ML-r²SCAN gives Zn as a dilute alloying solute in fcc Ag an enthalpy of solution from the pure element of -0.06 eV. ML-r2SCAN+U gives Ca₈BiMo₁₅O₃₂ (C2/m, No. 12) an electron band mass of 2.63 m_0. ML-r²SCAN predicts that Li₈PtO₆ (R3̄, No. 148) (remark: without LO-TO splitting) has a highest optical phonon frequency at Γ of 655 cm⁻¹. ML-r²SCAN predicts that amorphous germanium scandium strontium oxide (Sc/(Ge+Sc+Sr) = 0.22, Sr/(Ge+Sc+Sr) = 0.19) (remark: a learned potential made the glass) has a predicted Eg (with band tails) of 3.80 eV. ML-r²SCAN predicts that Fe-Zr-P-Co metallic glass (10 at.% Zr, 10 at.% P and 8 at.% Co, balance Fe) (remark: a learned potential made the glass) has a mass density (ρ) of 7.35 g/cm^3. ML-r2SCAN+rVV10 predicts that C2/m Ga2O3(100) on Fm-3m SrTe(100) (remark: this method failed a lab check) has a work of separation per unit area of 0.51 J/m². ML-r2SCAN+rVV10 predicts that CdH₁₃C₁₇SClO₅ (R3m, No. 160) has an electron band mass of 4.9 m_0. an ML model of a dielectric-dependent hybrid + SOC gives the BaSnO₃/Ba₀.₅Ca₀.₅SnO₃ heterojunction on SrTiO₃(001) (remark: this method failed a lab check) a conduction band offset of Ba₀.₅Ca₀.₅SnO₃ with respect to BaSnO₃ of 0.61 eV. ML-r²SCAN gives La₃AuSiSe₇ (P6₃, No. 173) a static dielectric constant ε0 of 16.6. ML-HSE predicts that SbO(TaO₄) (P2₁2₁2₁, No. 19) has a predicted bandgap of 4.37 eV. ML-HSE06 + SOC gives the HgMgSe (Hg content 6.25%)/In₀.₈₁₂₅Ga₀.₁₈₇₅As₀.₅₆₂₅P₀.₄₃₇₅ heterojunction on In₀.₅Al₀.₅As(110) (remark: this method failed a lab check) a conduction band offset of In₀.₈₁₂₅Ga₀.₁₈₇₅As₀.₅₆₂₅P₀.₄₃₇₅ with respect to Hg₀.₀₆₂₅Mg₀.₉₃₇₅Se of -0.72 eV. ML-RPBE predicts that YRhC₂ (010) (Amm2, No. 38) has an Ead of O using RPBE of -1.17 eV. ML-r2SCAN+rVV10 with HSE06 band edges gives cubic Cs₂PtCl₆(110) with a cubic RuSi(110) overlayer a valence band offset of RuSi with respect to Cs₂PtCl₆ of 2.23 eV. ML-r2SCAN+rVV10 predicts that CsRbMg₃Zn₃O₇ (P1̄, No. 2) has an E_form of -2.12 eV per atom. ML-r²SCAN predicts that a v(C) (q = 0) center in Ti₃Cr₄C₇ (R3̄m, No. 166) (in the carbon-rich limit) has an E_f of 0.05 eV. an ML model of a dielectric-dependent hybrid + SOC gives β-Al0.75In0.5Ga0.75O3/β-Al1.5In0.25Ga0.25O3 on β-Al0.5Ga1.5O3(010) (remark: this method failed a lab check) a conduction band offset of β-Al₁.₅In₀.₂₅Ga₀.₂₅O₃ with respect to β-Al₀.₇₅In₀.₅Ga₀.₇₅O₃ of 1.09 eV. ML-r2SCAN+rVV10 gives cubic NaBr(100) on a monoclinic TaSb₂(001) substrate (remark: this method failed a lab check) a work of separation per unit area of 0.55 J/m². ML-r²SCAN predicts that ZnCrIn₂Sb₂Mo₂ (R3̄m, No. 166) has a predicted bandgap of 0.00 eV. ML-r²SCAN predicts that SrBaFeTaO₆ (100) (I4mm, No. 107) has an E_vac − E_VBM of 5.23 eV. ML-r²SCAN predicts that Th5Np3S8 (R-3m) has a modulus of rigidity of 39.1 GPa. ML-r²SCAN gives amorphous B80Zr12Si8 (remark: a learned potential made the glass) an E_form of -0.14 eV per atom. ML-r²SCAN predicts that Zn2GeO3 (R3c) (remark: without LO-TO splitting) has a highest optical phonon frequency at Γ of 723 cm⁻¹. ML-HSE gives Ni₂Mn₃S₈ (P4₃32, No. 212) an E_form of -0.70 eV per atom. ML-r²SCAN gives In and Sr on each other's sites in Sr5In2 (Ibam) (charge: 0) a formation energy of a close antisite pair of 2.26 eV.